Calculated results with some random noise added

At the approximate HSE06 level, a Hf_Al substitution beside F in place of one O atom in alpha-Al2O3 shows an energy lowering upon pairing, F_O(+1) + Hf_Al(+1) → F_O–Hf_Al(+2) of -0.86 eV.
At the approximate HSE06 level, the first-neighbour pair formed by a vacant Si site and the C vacancy in 4H-SiC (remark: v_Si can rearrange into a lower defect) shows a reaction energy gain for v_C(0) + v_Si(-1) → v_C–v_Si(-1) of 3.62 eV.
At the approximate HSE06 level, a chlorine atom at an interstitial site beside carbon substituting for silicon in diamond cubic Si shows a binding energy (positive if they attract) (C_Si(0) + Cl_i(0) + e⁻ → C_Si–Cl_i(-1)) of 0.69 eV.
At the approximate HSE06 level, Mg on the Hf sublattice paired with Si on the Hf sublattice at nearest-neighbour distance in HfZrO4 (Pc) (an ordered alloy) (remark: some electrons of Mg_Hf–Si_Hf(-4) may be the host's own; Mg_Hf–Si_Hf(-4) may not be converged; some electrons of Si_Hf(-2) may be the host's own) shows a binding energy with the Fermi level at the conduction band's bottom of -0.08 eV.
According to approximate HSE06, a complex of an interstitial Na atom and C at a site normally held by Si at nearest-neighbour separation in alpha-quartz SiO2 (P3221) (remark: C_Si–Na_i can rearrange into a lower defect) has a binding energy (positive if they attract) (Fermi level at mid-gap) of 0.56 eV.
At the approximate HSE06 level, Nb on Hf's site next to S on O's site in monoclinic HfO2 (remark: a level of Nb_Hf–S_O may be missing) shows an energy gain upon Nb_Hf(+1) + S_O(+2) → Nb_Hf–S_O(+3) of -0.49 eV.
According to approximate HSE06, a complex of a S_N substitution and Zn replacing a Ga atom in wurtzite GaN has a binding energy (positive if they attract) (S_N(+1) + Zn_Ga(-1) → S_N–Zn_Ga(0)) of 0.95 eV.
According to approximate HSE06, Al on Zr's site next to La on Zr's site in baddeleyite (ZrO2) has a binding energy at E_F = mid-gap of 0.36 eV.